Estimated by a model fitted to DFT

According to ML-predicted HSE06, substitutional Fe on the Ga sublattice paired with Nb at a Ga site in zinc-blende GaAs [F-43m] has a binding energy (positive if they attract) (Fe_Ga(-1) + Nb_Ga(0) → Fe_Ga–Nb_Ga(-1)) of 0.12 eV.
At the ML-HSE06 level, an empty O lattice site with substitutional B on the Hf site as its nearest neighbour in monoclinic HfO2 shows a E_B (neutral) of 4.14 eV.
At the ML-estimated HSE06 level, a nearest-neighbor pair of O at a Si site and substitutional Ba on the Si sublattice in c-Si shows a charge-conserving binding energy for Ba_Si(0) + O_Si(0) → Ba_Si–O_Si(0) of 3.49 eV.
According to surrogate HSE06, a complex of Na substituting for Al and substitutional S on the As site at nearest-neighbour separation in zinc-blende AlAs has a binding energy of the -1 complex of 1.42 eV.
At the ML-predicted HSE06 level, scandium at a silicon site beside phosphorus at an oxygen site in sinoite (Si2N2O) shows a binding energy (Fermi level at the conduction band's bottom) of -1.01 eV.
According to surrogate HSE06, the nearest-neighbour pair of an interstitial O atom and interstitial Mn in monoclinic ZrO2 has a binding energy (positive if they attract) (Mn_i(+2) + O_i(0) → Mn_i–O_i(+2)) of 0.85 eV.
At the ML-predicted HSE06 level, a single Zn atom replacing Sn and Y at a site normally held by Sn side by side in α-SnO [P4/nmm] shows a binding energy (positive if they attract) (between neutral defects) of 0.6 eV.
At the ML-HSE06 level, one Cu atom in an interstitial position and Nb substituting for Si on neighbouring sites in α-quartz SiO2 shows a binding energy (positive if they attract) (between neutral defects) of 2.66 eV.
At the ML-HSE06 level, Cu in place of one Ge atom paired with a Be_i interstitial in SiGe, ordered as zinc blende (the real alloy is random) shows a reaction energy gain for Cu_Ge(-1) + Be_i(+2) → Cu_Ge–Be_i(+1) of 1.38 eV.
According to ML-estimated HSE06, K occupying one Ge site with an interstitial Cl atom as its nearest neighbour in rutile GeO2 has a complex binding energy, K_Ge(+1) + Cl_i(+1) → K_Ge–Cl_i(+2) of 1.04 eV.
According to ML-estimated HSE06, the Sn-on-Zn substitution and Ag at a site normally held by Zn side by side in zinc-blende ZnS [F-43m] has a binding energy of the neutral pair of 1.78 eV.
At the surrogate HSE06 level, interstitial Be next to interstitial K in β-Ga2O3 [C2/m] shows a binding energy (Fermi level at the host's own trapped hole's level) of -0.55 eV.
According to ML-estimated HSE06, Hf on Sn's site next to interstitial F in cassiterite (SnO2) has a complex binding energy for total charge 0 of 0.54 eV.
According to surrogate HSE06, F on N's site next to interstitial Mn in wurtzite GaN [P63mc] has a complex binding energy for total charge 0 of 1 eV.
According to ML-predicted HSE06, Ca on the In sublattice next to a single O interstitial in bixbyite In2O3 has a binding energy (Fermi level at mid-gap) of 0.82 eV.
According to ML-estimated HSE06, B on C's site next to La on C's site in 4H-SiC has a charge-conserving binding energy for B_C(-1) + La_C(+2) → B_C–La_C(+1) of 1.52 eV.
At the surrogate HSE06 level, Hf at a site normally held by Si with a single Mo atom replacing Si as its nearest neighbour in ZrSiO4 [I41/amd] shows a complex binding energy for total charge -2 of 0.35 eV.
At the ML-HSE06 level, a complex of the Re-on-Al substitution and the Ga-on-Al substitution at nearest-neighbour separation in θ-Al2O3 shows a binding energy (positive if they attract) (Ga_Al(0) + Re_Al(-1) → Ga_Al–Re_Al(-1)) of 0.05 eV.
According to ML-predicted HSE06, an interstitial O atom adjacent to a single K interstitial in 2H-WSe2 has a binding energy of the -1 complex of 1.02 eV.
According to ML-estimated HSE06, a complex of substitutional Sb on the Si sublattice and the Si vacancy in HfSiO4 [I41/amd] has a binding energy (positive if they attract) (Fermi level at mid-gap) of 1.45 eV.
At the estimated HSE06 level, F on O's site next to a vacancy of Mg in periclase (MgO) shows a binding energy in the neutral charge state of 6.81 eV.
According to ML-HSE06, the Te_Ge substitutional defect as a nearest neighbour of a single As atom replacing Ge in germanium has a defect-pair binding energy for As_Ge(+1) + Te_Ge(+2) → As_Ge–Te_Ge(+3) of -0.86 eV.
According to ML-HSE06, the In_Be-Cu_i pair in wurtzite BeO [P63mc] has an equilibrium binding energy at mid-gap of -0.6 eV.
According to ML-predicted HSE06, a sodium atom at an interstitial site beside a potassium atom at an interstitial site in cubic Y2O3 has a binding energy for E_F pinned at the conduction band's bottom of 0.1 eV.
At the estimated HSE06 level, the Mg-on-Mo substitution in the first coordination shell of an interstitial Na atom in bulk 2H-MoS2 shows a binding energy in the neutral charge state of 1.82 eV.
At the ML-predicted HSE06 level, Mn on C's site next to interstitial K in diamond shows a binding energy (positive if they attract) (Fermi level at the valence band's top) of -0.91 eV.
According to ML-estimated HSE06, the Ga_La-S_O complex in rhombohedral perovskite LaAlO3 has a binding energy of the complex formed via Ga_La(0) + S_O(+2) → Ga_La–S_O(+2) of 1.33 eV.
According to ML-estimated HSE06, a K interstitial beside As substituting for Te in zinc-blende CdTe has a binding energy associated with As_Te(-1) + K_i(+1) → As_Te–K_i(0) of 0.5 eV.
According to ML-HSE06, N on B's site next to Se on N's site in hexagonal BN has a binding energy of the neutral pair of 3.47 eV.
At the ML-HSE06 level, Ca on the Ce sublattice directly beside one Cu atom in an interstitial position in fluorite CeO2 shows a binding energy (positive if they attract) (Ca_Ce(-1) + Cu_i(+2) → Ca_Ce–Cu_i(+1)) of 1.21 eV.
At the estimated HSE06 level, an interstitial H atom in the first coordination shell of the Na-on-Si substitution in beta-Si3N4 [P63/m] shows an energy gain upon Na_Si(-2) + H_i(+1) → Na_Si–H_i(-1) of 2.58 eV.
At the surrogate HSE06 level, the first-neighbour pair formed by one Re atom in place of a host La atom and a single Mg atom replacing La in A-La2O3 shows a binding energy of the -2 complex of 0.11 eV.